ML-r²SCAN gives LuTiO (Cmcm) a permittivity at 633 nm (ε2) of 14.8.